Estimates from a network trained on simulations for possibly hypothetical materials.

ML-r2SCAN with HSE06's shift run on amorphous 60TiO₂–40GeO₂ (mol%) (remark: a learned potential made the glass; this method failed a lab check) finished: estimated optical band gap (Tauc) = 4.31 eV